# Values estimated by a neural network for known or invented materials (not calculations)

ML-HSE06 with spin–orbit coupling run on InAsP (P content 31.25%)/ZnS0.4375Se0.1875Te0.375 grown on GaAs(110) (remark: this method failed a lab check) finished: hole barrier from the first layer into the second layer = 0.8 eV
ML-r2SCAN+rVV10 run on amorphous Si79Sr21 oxide (remark: a learned potential made the glass) finished: modulus of elasticity in tension = 62 GPa
ML-r2SCAN+rVV10 with HSE06 band edges run on tantalum disulfide (0001) contact to AlGaN2(100) [wurtzite (11-20)], coincidence cell 4 (remark: this method failed a lab check) finished: E_c − E_F at the interface = 3.3 eV
ML-HSE06+D3 run on Li9Zr4Sc12Ag3S8O24 (P-1) finished: estimated E_gap = 3.2 eV
ML-r2SCAN meta-GGA run on (Al2O3)0.362(SiO2)0.385(Y2O3)0.177(TiO2)0.077 glass (remark: a learned potential made the glass) finished: estimated band gap including tail states = 3.6 eV
ML-r2SCAN meta-GGA run on Sr-Ag-In compound Sr4AgIn (#10) finished: shear modulus of elasticity = 10 GPa
ML-r2SCAN+rVV10 run on P63/mmc CuAlO2(10-10) on Pbcn AlTaO4(010), fit 2 (remark: this method failed a lab check) finished: work of separation = 1.0 J/m^2
ML-r2SCAN meta-GGA run on Sr2H3Br (#164), T = 300 K finished: lattice thermal conductivity κ_l in the absence of isotopic disorder = 2.4 W/mK
ML-r2SCAN meta-GGA run on Zr impurity in Al at T = 400 K finished: grain-boundary segregation free energy ΔG_seg = -0.5 eV
ML-r2SCAN meta-GGA run on (H5O2)2(SO4) (P-421c), (102) surface finished: IP = 7.4 eV
ML-r2SCAN+rVV10 with HSE06 band edges run on tin disulfide (0001)/rubidium oxide (111), coincidence cell 2 finished: hole barrier from the film into the substrate = -1.4 eV
ML-HSE06 hybrid DFT run on sodium titanium sulfide (Na2Ti12S25) (#1) finished: high-frequency dielectric constant = 9